Surrogate-model predictions

crystal, space group, case, method, remark, result
wurtzite AlN, -, Ba on Al's site next to S on N's site, estimated HSE06, shallow levels aren't counted, transition level above valence band (+2/+1) 0.67 eV
bixbyite Y2O3, -, Be_i-Cu_i pair, estimated HSE06, shallow levels aren't counted, transition level for +3/+1 relative to the VBM 3.93 eV
HfO2, Pca21, interstitial F atom in the first coordination shell of Si on the O sublattice, estimated HSE06, shallow levels aren't counted, (+3/+1) level measured from the valence band maximum 2.98 eV
quartz (SiO2), P3221, interstitial K next to interstitial Na, ML-HSE06, shallow levels aren't counted, thermodynamic +2/0 level above the valence band 5.13 eV
bixbyite Sc2O3, -, Al_Sc substitution paired with substitutional La on the Sc sublattice, surrogate HSE06, shallow levels aren't counted, 0/-1 charge-state transition energy above the VBM 5.64 eV
c-Si, -, Au_Si-F_Si pair, estimated HSE06, shallow levels aren't counted, ε(+2/+1) referenced to the valence band edge 0.34 eV
diamond (C), -, substitutional vanadium atom paired with a substitutional N atom, surrogate HSE06, shallow levels aren't counted, (2-/1-) defect level above the top of the valence band 5.19 eV
β-Ga2O3, -, S on the O sublattice with one Cu atom in an interstitial position as its nearest neighbour, ML-HSE06, shallow levels aren't counted, ε(+1/-1) referenced to the valence band edge 4.13 eV
α-Al2O3, -, complex of Cl replacing an O atom and S on the O site, surrogate HSE06, shallow levels aren't counted, +2/+1 thermodynamic level (from VBM) 1.41 eV
HfSiO4, I41/amd, 1NN complex of Al occupying one Si site with the P-on-Hf substitution, ML-HSE06, shallow levels aren't counted, energy of the +1/0 transition above the valence band top 0.5 eV
cubic In2O3, -, Na_In-O_i pair, estimated HSE06, shallow levels aren't counted, (+1/0) level measured from the valence band maximum 0.58 eV
cubic BN, -, one Lu atom in place of a host B atom in the first coordination shell of substitutional Zn on the B site, ML-estimated HSE06, shallow levels aren't counted, (+1/0) level measured from the valence band maximum 0.67 eV
4H-SiC, -, Be_Si substitution paired with a N_i interstitial, surrogate HSE06, shallow levels aren't counted, -1/-2 charge-state transition energy above the VBM 2.58 eV
argutite (GeO2), -, nearest-neighbour configuration of In substituting for Ge and Sb substituting for Ge, ML-predicted HSE06, shallow levels aren't counted, transition level above valence band (+1/0) 0.04 eV
α-SnO, P4/nmm, Al on the Sn sublattice in the first coordination shell of the Y_Sn substitutional defect, estimated HSE06, shallow levels aren't counted, transition level above valence band (+1/0) 0.08 eV
HfZrO4, Pc, "W on Hf's site next to a vacancy of Zr, an ordered alloy", ML-HSE06, shallow levels aren't counted, transition level for +2/+1 relative to the VBM 0.97 eV
monoclinic ZrO2, -, nearest-neighbor pair of a Li_i interstitial and Hf in place of one Zr atom, estimated HSE06, shallow levels aren't counted, ε(+1/-1) above the valence band maximum 5.06 eV
wurtzite GaN, -, interstitial Ga beside a Be_i interstitial, surrogate HSE06, shallow levels aren't counted, energy of the +2/+1 transition above the valence band top 2.59 eV
hexagonal La2O3, P-3m1, complex of Li on the La sublattice and Y substituting for La at nearest-neighbour separation, surrogate HSE06, shallow levels aren't counted, 0/-2 ionization level above the VBM 1.37 eV
rutile SnO2, -, Hf on Sn's site next to In on Sn's site, ML-HSE06, shallow levels aren't counted, +1/0 level relative to the VBM 0.25 eV
β-Si3N4, -, extra H atom between lattice sites paired with one As atom in place of a host Si atom at nearest-neighbour distance, ML-estimated HSE06, shallow levels aren't counted, ε(+2/0) referenced to the valence band edge 2.1 eV
bulk 2H-WS2, -, interstitial Cr next to interstitial S, ML-estimated HSE06, shallow levels aren't counted, position of the +1/0 level above the VBM 1.01 eV
fluorite CaF2, -, nearest-neighbour pair of the C-on-Ca substitution and the Mn_i defect, estimated HSE06, shallow levels aren't counted, -2/-3 ionization level above the VBM 7.84 eV
bulk 2H-MoS2, -, complex of a Hf_Mo substitution and a F atom at an interstitial site, estimated HSE06, shallow levels aren't counted, position of the -1/-2 level above the VBM 0.67 eV
diamond-cubic Ge, Fd-3m, missing Ge atom paired with a Fe atom at an interstitial site, ML-predicted HSE06, shallow levels aren't counted, 0/-1 ionization level above the VBM 0.19 eV
zinc-blende ZnS, -, substitutional Nb on the Zn site as a nearest neighbour of a single Ti atom replacing Zn, ML-estimated HSE06, shallow levels aren't counted, ε(+1/0) − E_V 2.48 eV